Estimated by a model fitted to DFT

Si (space group Fd-3m), I migration by the vacancy mechanism, diamond-cubic, on Si's site, paired with a vacancy of Si, charge +1 by surrogate r2SCAN meta-GGA => migration barrier 1.87 eV
h-BN, Al–P complex (Al(B)–P(B)) by ML-estimated HSE06 hybrid DFT => E_bind (Al(B)⁰ + P(B)⁻ ⇌ (Al(B)–P(B))⁻, isolated defects minus complex) 0.95 eV
zincblende ZnTe (space group No. 216), vacancy-assisted diffusion of substitutional S on Te sites, q = +2 by ML-r2SCAN meta-GGA => migration barrier 1.47 eV
zinc-blende InP (space group F-43m), Cu on In's site next to Ga on P's site by surrogate HSE06 hybrid DFT => E_bind (Cu(In)²⁻ + Ga(P)⁰ ⇌ (Cu(In)–Ga(P))²⁻, isolated defects minus complex) 0.57 eV